Estimates, from a fitted model

ML-estimated Young's modulus [N0.25Co0.75 (No. 225)] = 249 GPa
ML-estimated Young's modulus [Pt2 Sb1] = 129 GPa
ML-estimated Young's modulus [B1 Se1 Si1] = 88 GPa